Estimates, from a fitted model

Columns: ML-estimated C44 [GPa]; ML-estimated point of fusion [kelvins]; ML-estimated room-temperature thermal conductivity [W/(m K)]
V3Sb7, 28, 1200, 3.24
NbMnVO6, 53, 1400, 2.31
Rh0.97Pd0.03, 170, 2100, 126
rubidium calcium trichloride, 9, 1000, 1.56
Ti0.79V0.21, 43, 1600, 13.2
YAsS4, 23, 1200, 2.43
Al0.76La0.04Fe6.32V0.88, 120, 1500, 11.8
Ge(TeO4)2, 90, 1100, 9.4
Ni0.43Au0.57, 66, 1200, 56
Ti6BSi4Co, 120, 2100, 11.0
Cs5Sr2GaF12, 13, 1200, 0.77
LuFO, 71, 2400, 5.7
dibarium germanate, 29, 1900, 2.17
Si0.31W0.69, 130, 2600, 14.5
Ti2MnO6, 110, 1900, 5.9
Ba3Sr2Sm4TiO13, 55, 2100, 1.01
PbMg0.12Nb0.88O3, 51, 1400, 1.25
LaRuF5 (P4/mmm), 27, 1200, 1.49
Ho3PO7, 71, 2200, 1.99
BaF8O3Pb6, 21, 1000, 0.65
CaLu3Cu6, 26, 1100, 33.0
SrTlF3, 16, 1000, 1.08
K0.92Cs0.08RbCl2 (Fm-3m), 5.3, 940, 2.00
Ba2InCl7, 11, 1000, 0.73